Machine-learning estimates, not calculations

a film of rhombohedral ZnPdF$_6$ (01$\bar{1}$2) on orthorhombic PtF$_4$ (100) was studied in ML-r2SCAN+rVV10, where its work of separation equals 0.92 J/m².
a film of cubic BeSe (100) on monoclinic HfZrO$_4$ (001) [ferroelectric hafnia (100)] was studied in ML-r2SCAN+rVV10, where its work of separation equals 2.18 J/m².
a film of orthorhombic BaAu$_2$P$_4$ (001) on cubic Li$_2$AgSb (110) was studied in ML-r2SCAN+rVV10, where its work of separation equals 1.11 J/m².
Within ML-r2SCAN+rVV10, a film of tetragonal PbClF (001) on orthorhombic Sb$_2$Se$_3$ (101) is found to have a work of separation of 0.21 J/m².
Within ML-r2SCAN+rVV10, a film of cubic GaP (110) on orthorhombic Sc$_2$S$_3$ (001) is found to have a work of separation of 1.2 J/m².
Within ML-r2SCAN+rVV10, Pnma CoB(210) on Im-3m Li(100) is found to have a work of separation of 2.44 J/m².
Within ML-r2SCAN+rVV10, a film of orthorhombic MoGe$_2$ (100) on cubic YZn (111) is found to have a work of separation of 2.81 J/m².
a film of monoclinic TaAs$_2$ (10$\bar{1}$) on hexagonal Na$_3$As (10$\bar{1}$0) was studied in ML-r2SCAN+rVV10 (remark: this method failed a lab check: work of separation), where its work of separation equals 0.76 J/m².
a film of hexagonal NbB$_2$ (10$\bar{1}$1) on hexagonal YGa$_2$ (11$\bar{2}$0) was studied in ML-r2SCAN+rVV10, where its work of separation equals 2.41 J/m².
Within ML-r2SCAN+rVV10, P63/mmc Ti2AlC(0001) on Fddd TiGe2(111) is found to have a work of separation of 3.74 J/m².
a film of cubic Cu (100) on cubic SrMg (110) was studied in ML-r2SCAN+rVV10, where its work of separation equals 2.07 J/m².
a film of cubic Rb$_2$O (111) on rhombohedral AgScO$_2$ (0001) was studied in ML-r2SCAN+rVV10, where its work of separation equals 1.66 J/m².
Within ML-r2SCAN+rVV10, a film of cubic Ca (100) on cubic Cs (110) is found to have a work of separation of 0.34 J/m².
Within ML-r2SCAN+rVV10, R-3m LiPb(11-20) on P63/mmc Os(10-10) is found to have a work of separation of 2.56 J/m².
Within ML-r2SCAN+rVV10, a Sr (111)/ZrN (001) stack (remark: this method has passed no lab check, and failed one on pairs that react) is found to have a work of separation of 1 J/m².
Within ML-r2SCAN+rVV10, a film of orthorhombic Ni$_3$B (001) on orthorhombic Nb$_5$B$_6$ (010) is found to have a work of separation of 5.38 J/m².
Within ML-r2SCAN+rVV10, a film of tetragonal CaHI (001) on rhombohedral CuAlO$_2$ (01$\bar{1}$2) is found to have a work of separation of 0.31 J/m².
Within ML-r2SCAN+rVV10, a film of monoclinic Co$_2$Al$_9$ (101) on hexagonal Tm (0001) is found to have a work of separation of 3.18 J/m².
a film of monoclinic Pd$_5$B$_2$ (100) on tetragonal Hf$_3$Ge$_2$ (110) was studied in ML-r2SCAN+rVV10, where its work of separation equals 4.01 J/m².
Within ML-r2SCAN+rVV10, a film of tetragonal MnAl (001) on tetragonal MoB (001) is found to have a work of separation of 4.6 J/m².
Within ML-r2SCAN+rVV10, Al(111) on V-ended SrVO3(001) (cubic perovskite structure) (remark: this method has passed no lab check, and failed one on pairs that react) is found to have a work of separation of 1.5 J/m².
a film of cubic Yb (111) on cubic HfIr$_3$ (110) was studied in ML-r2SCAN+rVV10, where its work of separation equals 3.47 J/m².
Fm-3m DyH2(111) on I-42m Cu2HgSiTe4(103) was studied in ML-r2SCAN+rVV10 (remark: this method failed a lab check: work of separation), where its work of separation equals 1.23 J/m².
a film of orthorhombic Cu$_3$Sn (021) on cubic GeTe (100) was studied in ML-r2SCAN+rVV10 (remark: this method failed a lab check: work of separation), where its work of separation equals 1.03 J/m².